These calculated values have been blurred a little, so none is exact

Crystal	Space group	Case	Method	Remark	Association energy (F_O⁺¹ + S_O⁺² → (F_O–S_O)⁺³, > 0 is attractive) [eV]
monoclinic hafnium oxide	P2_1/c	O-site F paired with O-site S	approximate HSE06	a level of F_O–S_O may be missing	-0.24